These calculated values have been blurred a little, so none is exact

## monoclinic ZrO2, first-neighbour pair formed by N at a site normally held by O and the N_O substitutional defect
approximate HSE06 results
+2/+1 level, VBM-referenced: 2.69 eV

## monoclinic HfO2, Lu_Hf-V_O pair
approximate HSE06 results
ε(-1/-2) above the valence band maximum: 5.5 eV

## BeO, interstitial La atom in charge state +3, wurtzite
approximate r2SCAN results
migration barrier (in all three dimensions): 3.17 eV

## ZnTe (space group F-43m), Al_int in charge state +1, zinc-blende
approximate HSE06 results
kinetic barrier to long-range diffusion (in all three dimensions): 1.03 eV

## MgO (space group Fm-3m), nearest-neighbor pair of Ti substituting for Mg and Na in place of one Mg atom
approximate HSE06 results
binding energy (attraction positive) for Na_Mg(-1) + Ti_Mg(+2) → Na_Mg–Ti_Mg(+1): 0.45 eV

## Hf0.5Zr0.5O2 in hafnia's polar orthorhombic form, with Hf and Zr in alternate (001) planes, Sr on Hf's site next to Y on Hf's site
approximate HSE06 results
transition level above valence band (0/-1): 1.27 eV

## monoclinic Ga2O3, C replacing an O atom next to Zn substituting for Ga
approximate HSE06 results
+3/0 ionization level above the VBM: 2.37 eV

## wurtzite GaN (space group P63mc), O on the N site paired with a Ga vacancy
approximate HSE06 results
transition level below conduction band (-1/-2): 1.06 eV

## wurtzite AlN, S atom occupying a N site
approximate HSE06 results
remark: at or just beyond a band edge in HSE06
ε(0/-1) referenced to the valence band edge: 5.65 eV

## InGaAs2, La(i), q = +3, ordered zinc-blende
approximate r2SCAN results
diffusion barrier (within the (0 0 1) plane): 1.25 eV

## TiO2 (space group I41/amd), Ga_int^+3, anatase
approximate r2SCAN results
migration barrier (in all three dimensions): 1.19 eV

## rhombohedral LaAlO3, complex of the aluminum vacancy and a hydrogen atom at an interstitial site
approximate HSE06 results
remark: the host may rearrange around v_Al–H_i(+2); the host may rearrange around v_Al(+2); a lower state of v_Al(+2) may be missing
binding energy (positive if they attract) (Fermi level at the valence band's top): 1.21 eV

## cubic Sc2O3, nearest-neighbor pair of a missing O atom and N at an O site
approximate HSE06 results
binding energy of the neutral pair: 2.08 eV

## silicon, one C atom in place of a host Si atom and Ge at a site normally held by Si on neighbouring sites
approximate HSE06 results
pair binding energy for a Fermi level at the conduction band's bottom: -0.15 eV

## 4H-SiC, first-neighbour pair formed by Si occupying one C site and substitutional Cl on the C site
approximate HSE06 results
ε(0/-1) above the valence band maximum: 2.7 eV

## tetragonal SrTiO3, La_Sr substitution paired with a V_Ti vacancy
approximate HSE06 results
remark: sensitive to the host's soft mode; the perfect host can distort, which the reference lacks; the host may rearrange around La_Sr–v_Ti(0); La_Sr–v_Ti can rearrange into a lower defect; the host may rearrange around v_Ti(0); v_Ti can rearrange into a lower defect
binding energy with pair and constituents neutral: 1.74 eV

## bulk hexagonal BN, Be on B's site next to C on B's site
approximate HSE06 results
binding energy (positive if they attract) (Be_B(-1) + C_B(0) → Be_B–C_B(-1)): 0.03 eV

## θ-Al2O3, S interstitial carrying total charge 0
approximate HSE06 results
migration barrier (along [0 1 0]): 0.04 eV

## La2O3, Fe atom at an interstitial site, q = +3, hexagonal, unpaired electrons: 5
approximate r2SCAN results
remark: The lowest form's or the saddle's largest moves, in the smaller cell and then in HSE06, add up to over 0.8 Å, so HSE06's value is less sure
activation energy for migration (within the (0 0 1) plane): 0.82 eV

## cubic In2O3, fluorine interstitial beside substitutional zinc on the indium sublattice
approximate HSE06 results
remark: Zn_In–F_i(+1) can rearrange into a lower defect; Zn_In–F_i(0) can rearrange into a lower defect; the host may rearrange around Zn_In–F_i(0); Zn_In–F_i can rearrange into a lower defect
transition level above valence band (+1/0): 0.08 eV

## cubic diamond (C), Si on the C sublattice and a single Mg atom replacing C on neighbouring sites
approximate HSE06 results
charge-conserving binding energy for Mg_C(+1) + Si_C(0) → Mg_C–Si_C(+1): 1.14 eV

## diamond-cubic Ge (space group Fd-3m), extra O atom between lattice sites next to C on the Ge sublattice
approximate HSE06 results
binding energy with the Fermi level at the valence band's top: 0.86 eV

## zinc-blende GaAs, Ga atom occupying an As site
approximate HSE06 results
(-1/-2) level measured from the valence band maximum: 0.92 eV

## crystalline InGaZnO4, with Ga and Zn ordered in rows, one N atom in place of a host O atom adjacent to Sn occupying one In site
approximate HSE06 results
remark: N_O–Sn_In(+5) may not be converged
position of the +5/+1 level above the VBM: 0.18 eV

## CoSi2 (space group Fm-3m), vacancy-mediated germanium diffusion, fluorite-type, on Co's site, paired with a vacancy of Co
approximate r2SCAN results
remark: In r2SCAN the search met a form with two or more host atoms on other elements' sites, 1.7 eV under the path's top
migration enthalpy (in all three dimensions): 2.65 eV